Q: What does ML-r2SCAN+rVV10 give for Cr3OsO6F2 (P2, No. 3)?
A: The elastic constant (C13) is 147 GPa.

Task: estimate the ML-r2SCAN+U and HSE06 result for RbLiMnO2 (C2/m, No. 12).
Answer: electronic polarisability 7.5 Å³ per formula unit

Task: estimate the ML-r2SCAN+rVV10 result for Ca13In4Sn2N5 (Pmmm, No. 47).
Answer: interband ε2 (1.5 eV) 8.5

Task: estimate the ML-r2SCAN+U result for CaV2O4 (P21/m, No. 11).
Answer: predicted gap slope with log volume 1.50 eV

Q: What does ML-r²SCAN give for Fe6Cu2Ni4Ir2Ru (P4/nmm)?
A: The sunlight absorbed by an opaque piece is 34.8 %.

Q: What does ML-r2SCAN+rVV10 give for KLiNd2Se4 (P31c, No. 159) (300 K)?
A: The median free path (heat carriers) is 19.7 nm.

Task: estimate the ML-r²SCAN result for Tl4Cu2O (Pmm2, No. 25).
Answer: daylight through a 10 nm film 27.7 %

Task: estimate the ML-r2SCAN+rVV10 result for LaTeNi3 (P3m1, No. 156).
Answer: least unscreened plasma energy over polarisations 1.84 eV

Task: estimate the ML-r2SCAN+rVV10 shifted to the HSE06 gap result for Mg2In3PaSe6 (C2/m, No. 12).
Answer: direct absorption at 589 nm 4.0 per μm

Task: estimate the ML-r²SCAN result for Sc4NbN5 (Immm).
Answer: bulk over shear modulus 1.33

Q: What does ML-r2SCAN+U give for TiGe2O6 (C2)?
A: The gap slope with pressure is 11 meV/GPa.

Q: What does ML-r²SCAN give for Pd2Ir3PtGa4 (P-4m2, No. 115)?
A: The cohesive energy is 5.17 eV/atom.